ML-r2SCAN predicts that MgSr2(PO4)2 in R-3m has a vibrational Helmholtz energy A_vib at 1000 K of -184 meV atom⁻¹.

ML-r2SCAN+rVV10 gives S2SbSc3 in Immm a vibrational Helmholtz energy A_vib at 1000 K of -353 meV atom⁻¹.

ML-r2SCAN gives CuInZrSe3 in Cmcm a vibrational Helmholtz energy A_vib at 1000 K of -497 meV atom⁻¹.

ML-r2SCAN+rVV10 predicts that Ba2Br2Te in I4/mmm has a vibrational Helmholtz energy A_vib at 1000 K of -561 meV atom⁻¹.